# ML estimates (not first-principles results)

With ML-r2SCAN+rVV10, we obtain for a dilute Ba solute in Al (space group R-3m) an enthalpy of solution from the pure element of 2.71 eV.
Calculations on Si-Mg-O-N glass (cation ratio Si:Mg = 63:37, N/(N+O) = 0.08) with ML-HSE (remark: a learned potential made the glass) yield a predicted band gap including tail states of 4.79 eV.